Surrogate-model predictions

1. ferroelectric orthorhombic HfO2, nearest-neighbour pair of a single Mo atom replacing Hf and the Al-on-Hf substitution: estimated HSE06 (remark: shallow levels aren't counted) ε(-2/-3) referenced to the valence band edge 5.29 eV